Estimated by a model fitted to DFT

body-centered cubic W(110) grown on cubic HoTl(110) / surrogate r²SCAN+rVV10 / work per unit area to separate the interface into two free surfaces: 3.33 J m⁻²
Sb(0001)/V-terminated V3Si(111) (A15 structure) stack / surrogate r²SCAN+rVV10 (remark: this method has passed no lab check, and failed one on pairs that react) / reversible work per unit area to separate the interface into two free surfaces: 2.57 J m⁻²
Ni(111)/La2SiO5(100) (X1 oxyorthosilicate structure) stack / surrogate r²SCAN+rVV10 (remark: this method failed a lab check: a work of adhesion's change between two substrates) / reversible work per unit area to separate the interface into two free surfaces: 1.22 J m⁻²
NaCl-type ThP(100) grown on cubic CoSi2(110) / surrogate r²SCAN+rVV10 / work per unit area to separate the interface into two free surfaces: 2.22 J m⁻²
orthorhombic Cs2Se3(110) grown on cubic Li2Te(111) / surrogate r²SCAN+rVV10 / work per unit area to separate the interface into two free surfaces: 0.27 J m⁻²
cubic Laves phase LuIr2(110) grown on rhombohedral SrZrN2(10-14) / surrogate r²SCAN+rVV10 (remark: this method failed a lab check: work of separation) / work per unit area to separate the interface into two free surfaces: 2.72 J m⁻²
Ni(111) on KMgF3(110) (cubic perovskite structure) / surrogate r²SCAN+rVV10 (remark: this method failed a lab check: a work of adhesion's change between two substrates) / reversible work per unit area to separate the interface into two free surfaces: 0.57 J m⁻²
tetragonal NbP(001) grown on tetragonal TiAlN2(001) [rock salt (100)] / surrogate r²SCAN+rVV10 / work per unit area to separate the interface into two free surfaces: 3.04 J m⁻²
orthorhombic SrSn(001) grown on TaN(10-10) [P-62m] / surrogate r²SCAN+rVV10 / work per unit area to separate the interface into two free surfaces: 2.42 J m⁻²
body-centered cubic Ra(110) grown on columbite-type CaNb2O6(010) / surrogate r²SCAN+rVV10 (remark: this method failed a lab check: work of separation) / work per unit area to separate the interface into two free surfaces: 0.99 J m⁻²
B1 NdTe(100) grown on tetragonal Mo2B(101) / surrogate r²SCAN+rVV10 / work per unit area to separate the interface into two free surfaces: 2.28 J m⁻²
orthorhombic perovskite YScO3(001) grown on cubic SrF2(110) / surrogate r²SCAN+rVV10 / work per unit area to separate the interface into two free surfaces: 1.21 J m⁻²
Pm-3m Ti3AlN(100) on P4/nmm PrOI(001) / surrogate r²SCAN+rVV10 (remark: this method failed a lab check: work of separation) / work per unit area to separate the interface into two free surfaces: 0.61 J m⁻²
trigonal Sb2Te(0001) grown on cubic HoTl(110) / surrogate r²SCAN+rVV10 / work per unit area to separate the interface into two free surfaces: 1.3 J m⁻²
monoclinic Hf2Te(001) grown on zinc-blende BN(100) / surrogate r²SCAN+rVV10 (remark: this method failed a lab check: work of separation) / work per unit area to separate the interface into two free surfaces: 2.13 J m⁻²
P63/mmc NiAs(10-10) on Fd-3m YNi2(110) / surrogate r²SCAN+rVV10 / work per unit area to separate the interface into two free surfaces: 3.2 J m⁻²
P-3m1 PtS2(0001) on P-31m SrSb2O6(11-20) / surrogate r²SCAN+rVV10 / work per unit area to separate the interface into two free surfaces: 0.35 J m⁻²
rhombohedral HgIn(11-20) grown on monoclinic V2O5(001) / surrogate r²SCAN+rVV10 (remark: this method failed a lab check: work of separation) / work per unit area to separate the interface into two free surfaces: 0.97 J m⁻²
tetragonal V3B2(110) grown on bcc Cr(110) / surrogate r²SCAN+rVV10 / work per unit area to separate the interface into two free surfaces: 6.52 J m⁻²
D0a Cu3Al(100) grown on cubic PrB6(111) / surrogate r²SCAN+rVV10 / work per unit area to separate the interface into two free surfaces: 1.98 J m⁻²
cubic BP(110) grown on hexagonal PbI2(0001) / surrogate r²SCAN+rVV10 / work per unit area to separate the interface into two free surfaces: 0.2 J m⁻²
cubic ZrC(100) grown on orthorhombic Cu3Sn(100) / surrogate r²SCAN+rVV10 / work per unit area to separate the interface into two free surfaces: 2.03 J m⁻²
Ag(111)/GeO2(110) (rutile structure) stack / surrogate r²SCAN+rVV10 (remark: this method failed a lab check: a work of adhesion's change between two substrates) / reversible work per unit area to separate the interface into two free surfaces: 0.86 J m⁻²
rutile-type RuO2(100) grown on hexagonal TaB2(10-11) / surrogate r²SCAN+rVV10 / work per unit area to separate the interface into two free surfaces: 2.88 J m⁻²
monoclinic Cu2GeS3(010) grown on orthorhombic perovskite GdGaO3(100) / surrogate r²SCAN+rVV10 / work per unit area to separate the interface into two free surfaces: 1.27 J m⁻²
P21/m Pt6Si5(001) on Pmmn TaNi3(010) / surrogate r²SCAN+rVV10 / work per unit area to separate the interface into two free surfaces: 4.47 J m⁻²
tetragonal NbTe4(111) grown on tetragonal TiSb2(112) / surrogate r²SCAN+rVV10 / work per unit area to separate the interface into two free surfaces: 1.11 J m⁻²
face-centered cubic Al(111) grown on cubic PrH2(110) / surrogate r²SCAN+rVV10 / work per unit area to separate the interface into two free surfaces: 1.26 J m⁻²
hexagonal Be(0001) grown on hexagonal NbAu2(10-11) / surrogate r²SCAN+rVV10 / work per unit area to separate the interface into two free surfaces: 3.39 J m⁻²
cubic PdCu3(100) grown on cubic ZrN(100) / surrogate r²SCAN+rVV10 / work per unit area to separate the interface into two free surfaces: 2.56 J m⁻²
Zn(0001) on TaN-ended Ta2N(11−21) (ε-Fe2N structure) / surrogate r²SCAN+rVV10 (remark: this method has passed no lab check, and failed one on pairs that react) / reversible work per unit area to separate the interface into two free surfaces: 2.56 J m⁻²
Ti(0001) on NiGe(111) (MnP structure) / surrogate r²SCAN+rVV10 (remark: this method has passed no lab check, and failed one on pairs that react) / reversible work per unit area to separate the interface into two free surfaces: 4.2 J m⁻²